Estimates from a network trained on simulations (not calculations).

| crystal | space group | functional | remark | result |
|---|---|---|---|---|
| amorphous Al78Ti17Ta5 oxide | - | ML-r2SCAN+rVV10 | a learned potential made the glass | mass density (ρ) 3.70 g/cm³ |
| TiCr2 on a ZnSe(001) substrate | - | ML-r2SCAN with HSE06 band edges | this method failed a lab check | electron Schottky barrier 1.08 eV |
| La on a ZnTe(001) substrate | - | ML-r²SCAN | - | interfacial energy σ -3.48 J m⁻² |
| Ag4BiNb | Pmmm | ML-r²SCAN | - | bulk modulus 99 GPa |
| Sc2Ga2SiNi2 | Pm | ML-r²SCAN | - | formation enthalpy -0.72 eV atom⁻¹ |
| interface of GaSb with In0.125Ga0.875As0.125Sb0.875, pseudomorphic on InAs0.9375Sb0.0625(110) | - | ML-HSE06 + spin-orbit coupling | this method failed a lab check | hole barrier from GaSb into In0.125Ga0.875As0.125Sb0.875 0.03 eV |
| SrGe7P12 | R-3 | ML-r²SCAN | - | static dielectric constant 20.7 |
| film of crystalline Nb3TiC4 on amorphous HfO2, with 7 interfacial O atoms per nm² | - | ML-r²SCAN | a learned potential made the glass | unrelaxed work of adhesion 2.83 J m⁻² |